formula, method, remark, Ec − EF at the interface [eV]
Fm-3m PrH2(111) on P63mc GaN(0001)A, ML-r2SCAN+rVV10 with HSE06 band edges, this method failed a lab check; 4f levels left out, 0.98
Pr₂O₂Se(011̄1) [P3̄m1] covered by Bi(011̄2) [R3̄m], ML-r2SCAN+rVV10 with HSE06 band edges, this method failed a lab check; 4f levels left out, 1.64
Mg₂Ge(111) [Fm3̄m] covered by Pt(100) [Fm3̄m], ML-r2SCAN+rVV10 with HSE06 band edges, this method failed a lab check, 0.07
LiBr(100) [Fm3̄m] covered by CuS₂(110) [Pa3̄], ML-r2SCAN+rVV10 with HSE06 band edges, this method failed a lab check, 4.32
RbLaO₂(101̄4) [R3̄m] covered by HoMg(100) [Pm3̄m], ML-r2SCAN+rVV10 with HSE06 band edges, this method failed a lab check; 4f levels left out, 0.40
Ag₃PO₄(100) [P4̄3n] covered by Ti₂O₃(011̄2) [R3̄c], ML-r2SCAN+rVV10 with HSE06 band edges, this method failed a lab check, 0.18
InN(112̄0) [P6₃mc] covered by Ir(100) [Fm3̄m], ML-r2SCAN+rVV10 with HSE06 band edges, this method failed a lab check, -0.67
Cu₂MgSiSe₄(010) [Pmn2₁] covered by MgB₂(101̄1) [P6/mmm], ML-r2SCAN+rVV10 with HSE06 band edges, this method failed a lab check, 0.81